Properties predicted by machine learning for real and hypothetical materials (not calculations):

Crystal	Symmetry	Method	Remark	Result
Pt9Mn7	I4/mmm	ML-DFT-PBEsol	-	ρ(300 K) 15 μΩ cm
AlGaN2(0001) covered by Cu	-	ML-r²SCAN with HSE06 band edges	this method failed a lab check	barrier height ΦBn 2.0 eV
Sn2La	Fd-3m	ML-DFT-r2SCAN	-	ρ(300 K) 38 μΩ cm
AlF3(01−12) covered by Al(111)	-	ML-r²SCAN+rVV10 with HSE06 band edges	-	barrier height ΦBn 1.7 eV